Calculated results with some random noise added

crystal	system	method	remark	binding energy for (Ca(Hf)–Si(Hf))^0 formed from Ca(Hf)^0 + Si(Hf)^0 (positive means attraction) [eV]
monoclinic hafnia	Ca-on-Hf substitution complexed with a Si-on-Hf substitution	approximate HSE06	the host may rearrange around Ca_Hf–Si_Hf(0); the host may rearrange around Ca_Hf(0)	1.28